Surrogate-model predictions

When a magnesium atom occupying a silicon lattice site neighboring interstitial fluorine in 4H-SiC is calculated with ML-predicted HSE06 (remark: shallow levels aren't counted), the transition level ε(0/−) measured down from the CBM is 2.14 eV.
When a calcium atom occupying a zirconium lattice site neighboring a lithium atom occupying a zirconium lattice site in HfZrO4 [Pc, monoclinic] (an ordered alloy) is calculated with ML-HSE06 (remark: shallow levels aren't counted), the transition level ε(+/0) measured down from the CBM is 4.89 eV.
When Y on Cd's site next to a vacancy of Te in zinc-blende CdTe [F-43m] is calculated with ML-HSE06 (remark: shallow levels aren't counted), the transition level ε(0/−) measured down from the CBM is 0 eV.
When a silicon atom occupying an yttrium lattice site neighboring a strontium atom occupying an yttrium lattice site in bixbyite Y2O3 is calculated with estimated HSE06 (remark: shallow levels aren't counted), the transition level ε(0/2−) measured down from the CBM is 0.72 eV.
We ran ML-predicted HSE06 on a substitutional silver atom neighboring interstitial chlorine in diamond cubic Si [Fd-3m, cubic] (remark: shallow levels aren't counted) and found that its transition level ε(0/−) measured down from the CBM is 0.24 eV.
When an iron atom occupying a gallium lattice site neighboring a titanium atom occupying a gallium lattice site in wurtzite GaN is calculated with surrogate HSE06 (remark: shallow levels aren't counted), the transition level ε(+/0) measured down from the CBM is 1.09 eV.
When Ga on N's site next to interstitial Co in BN [F-43m] is calculated with surrogate HSE06 (remark: shallow levels aren't counted), the transition level ε(3+/2+) measured down from the CBM is 5.09 eV.
When a sulfur atom occupying a selenium lattice site neighboring interstitial iron in cubic ZnSe is calculated with ML-predicted HSE06 (remark: shallow levels aren't counted), the transition level ε(2+/+) measured down from the CBM is 1.94 eV.
When a sodium atom occupying a magnesium lattice site neighboring a sulfur atom occupying an oxygen lattice site in periclase (MgO) is calculated with surrogate HSE06 (remark: shallow levels aren't counted), the transition level ε(5+/3+) measured down from the CBM is 6.53 eV.
When a gallium-on-arsenic antisite neighboring a phosphorus atom occupying an arsenic lattice site in zinc-blende GaAs is calculated with surrogate HSE06 (remark: shallow levels aren't counted), the transition level ε(−/2−) measured down from the CBM is 0.57 eV.
We ran ML-predicted HSE06 on an arsenic atom occupying a gallium lattice site neighboring a silicon atom occupying a gallium lattice site in β-Ga2O3 (remark: shallow levels aren't counted) and found that its transition level ε(3+/+) measured down from the CBM is 1.63 eV.
When a hafnium atom occupying an aluminum lattice site neighboring a phosphorus atom occupying an aluminum lattice site in rhombohedral perovskite LaAlO3 is calculated with estimated HSE06 (remark: shallow levels aren't counted), the transition level ε(3+/+) measured down from the CBM is 1.12 eV.
When a sulfur atom occupying an oxygen lattice site neighboring interstitial manganese in α-quartz GeO2 is calculated with estimated HSE06 (remark: shallow levels aren't counted), the transition level ε(0/−) measured down from the CBM is 0.34 eV.